Estimates, from a fitted model

For each compound: ML-estimated band gap [eV]; ML-estimated Debye temperature θ_D [K]; ML-estimated Young's modulus [GPa]; ML-estimated formation enthalpy per atom [eV/atom]
gadolinium yttrium telluride Gd₈Y₂Te₁₅, 0.58, 196, 64, -1.59
O₇P₂Re₂, 2.1, 374, 129, -1.86
molybdenum tungsten oxide Mo₀.₁W₀.₉O₃ [P2₁/c, #14], 2.6, 350, 124, -2.16
Ga₂SnSiS₆, 2.4, 250, 45.8, -0.78
ScRhS₂O, 1.0, 348, 130, -1.68
Br₃GaO₉, 4.8, 262, 43.8, -0.33
Cu1.95ZnGe0.37Si0.608Sn0.032Se4 [Pmn21], 1.7, 269, 74, -0.48
La2Ni2Se2O3, 0.9, 279, 109, -2.20
cesium samarium tin selenide CsSmSnSe₄, 2.0, 152, 29.3, -1.34
zinc cadmium oxide Zn₀.₉₂Cd₀.₀₈O, 3.0, 405, 110, -1.75
calcium aluminum iron oxide CaAlFeO₄, 2.5, 568, 155, -2.81
copper silver indium sulfide Cu₀.₁₅Ag₀.₈₅In₅S₈ [Fd3̄m, #227], 1.6, 246, 61, -0.68
lutetium erbium vanadium oxide Lu₀.₆Er₀.₄VO₄, 3.6, 409, 144, -3.15
thallium cadmium bromide Tl₄CdBr₆, 3.1, 113, 21.3, -0.93
Ta₄O₃S₄, 0.46, 285, 148, -1.82
HfH6Cl6O20, 7.0, 255, 24.8, -0.52